ML-r2SCAN meta-GGA predicts that amorphous Si64Al32La4 oxide (remark: a learned potential made the glass) has a formation energy of -3.00 eV atom⁻¹. ML-HSE06 hybrid DFT gives SrCu2Ge2O7 [Pnma] an estimated band gap of 4.08 eV. ML-r2SCAN meta-GGA gives the (110) surface of RhSi2 [Fm-3m] a work function of 4.87 eV. ML-HSE06 hybrid DFT predicts that LiCoH2BN2O9 [P21/c] has an estimated band gap of 4.33 eV.